Machine-learning estimates, not calculations

Sr$_3$Sn$_2$O$_7$ (100) [Cmcm] on a CdS (100) [F-43m] substrate by surrogate r²SCAN+rVV10 -> work per unit area to separate the interface into two free surfaces 0.95 J/m²
Fm-3m Co2MnGe(111) on Pnma BaCl2(100) by surrogate r²SCAN+rVV10 (remark: this method failed a lab check: work of separation) -> work per unit area to separate the interface into two free surfaces 0.84 J/m²
BiVO$_4$ (010) [C2/c] on a ScN (100) [Fm-3m] substrate by surrogate r²SCAN+rVV10 -> work per unit area to separate the interface into two free surfaces 1.08 J/m²
PtCoO$_2$ (0001) [R-3m] on a Cu$_2$SiS$_3$ (010) [Cc] substrate by surrogate r²SCAN+rVV10 (remark: this method failed a lab check: work of separation) -> work per unit area to separate the interface into two free surfaces 3.39 J/m²
LaH$_2$ (111) [Fm-3m] on a V$_2$O$_5$ (001) [P2$_1$/m] substrate by surrogate r²SCAN+rVV10 (remark: this method failed a lab check: work of separation) -> work per unit area to separate the interface into two free surfaces 3.77 J/m²
Pm-3m NbRh3(110) on F-43m BeS(110) by surrogate r²SCAN+rVV10 (remark: this method failed a lab check: work of separation) -> work per unit area to separate the interface into two free surfaces 1.82 J/m²
Zr$_3$GeO$_8$ (001) [I-42m] on a SrF$_2$ (111) [Fm-3m] substrate by surrogate r²SCAN+rVV10 -> work per unit area to separate the interface into two free surfaces 1.13 J/m²
AuSn (10-10) [P6$_3$/mmc] on a CuGaSe$_2$ (101) [I-42d] substrate by surrogate r²SCAN+rVV10 (remark: this method failed a lab check: work of separation) -> work per unit area to separate the interface into two free surfaces 0.77 J/m²
I-4 Cu2ZnSnS4(100) on Pm-3m PbTiO3(100) by surrogate r²SCAN+rVV10 -> work per unit area to separate the interface into two free surfaces 0.41 J/m²
I4/mmm Ca2ZnN2(001) on I4/mmm SrO2(001) by surrogate r²SCAN+rVV10 -> work per unit area to separate the interface into two free surfaces 1.23 J/m²
NbGa$_3$ (001) [I4/mmm] on a CaI$_2$ (0001) [P-3m1] substrate by surrogate r²SCAN+rVV10 (remark: this method failed a lab check: work of separation) -> work per unit area to separate the interface into two free surfaces 0.21 J/m²
Pt$_2$Si (112) [I4/mmm] on a ZrRu (111) [Pm-3m] substrate by surrogate r²SCAN+rVV10 -> work per unit area to separate the interface into two free surfaces 4.01 J/m²
Ti (10-10) [P6$_3$/mmc] on a TbPO$_4$ (110) [I4$_1$/amd] substrate by surrogate r²SCAN+rVV10 (remark: this method failed a lab check: work of separation) -> work per unit area to separate the interface into two free surfaces 2.19 J/m²
Fm-3m Pt(111) on I4/mcm Nb5Si3(100) by surrogate r²SCAN+rVV10 -> work per unit area to separate the interface into two free surfaces 5.2 J/m²
Fm-3m HgPo(100) on I4/mcm TlInTe2(110) by surrogate r²SCAN+rVV10 (remark: this method failed a lab check: work of separation) -> work per unit area to separate the interface into two free surfaces 0.6 J/m²
ThTe (110) [Pm-3m] on an InGaP$_2$ (100) [P-4m2] [zincblende (110)] substrate by surrogate r²SCAN+rVV10 (remark: this method failed a lab check: work of separation) -> work per unit area to separate the interface into two free surfaces 1.67 J/m²